{"formula": "SnS2 (0001)/Ta2O5 (100) heterointerface", "xc": "ML-r²SCAN+rVV10 with HSE06 band edges", "VBO (film − the substrate) [eV]": 1.4}